1. SrMnSiO₅ (C2/c): ML-r²SCAN predicted minimum direct energy gap 1.65 eV
2. Sr10(O2)(SeO4)6 (P-3): ML-HSE06 predicted minimum direct energy gap 4.42 eV